Values estimated by a neural network for materials that may not exist (not first-principles results)

GeMn2S2Te2Zn in P2_1/m (at a temperature of 300 K) was studied in ML-r2SCAN, where its isotopically pure κph equals 1.57 W m-1 K-1.
Ba2LaRuO6 in P21/c (at 300 K) was studied in ML-r2SCAN, where its isotopically pure κph equals 1.58 W m-1 K-1.